Machine-learning estimates, not calculations

| formula | case | functional | remark | location of ε(0/-1) above the valence band edge [eV] |
|---|---|---|---|---|
| 4H-SiC | interstitial C next to interstitial Na | surrogate HSE06 | shallow levels aren't counted | 2.11 |